Neural-network predictions.

We ran ML-r2SCAN+rVV10 on Ca2MgAs2 (Cmc21) (at 300 K) and found that its phonon thermal conductivity parallel to c is 2.64 W/m-K.

When LiCaP (Pnma) (T = 300 K) is calculated with ML-r2SCAN, the phonon thermal conductivity parallel to c is 4.6 W/m-K.

When yttrium orthovanadate (I41/amd) (T = 300 K) is calculated with ML-r2SCAN, the phonon thermal conductivity parallel to c is 11.4 W/m-K.

We ran ML-r2SCAN+U on Mg4Ni2O7 (Cmce) (T = 300 K) and found that its phonon thermal conductivity parallel to c is 13.1 W/m-K.